# Estimates from a network trained on simulations for possibly hypothetical materials

We ran ML-r2SCAN on La<sub>5</sub>CsSi<sub>2</sub>Te<sub>4</sub> (Cm) and found that its shear modulus is 21.6 GPa.